Estimated by a model fitted to DFT

formula; functional; remark; work of separation [J/m²]
PtCoO2(0001)/TiN(100) interface; surrogate r2SCAN+rVV10; -; 3.79
Ti2AlN(0001)/Sc2Se3(001) interface; surrogate r2SCAN+rVV10; this method failed a lab check: work of separation; 2.02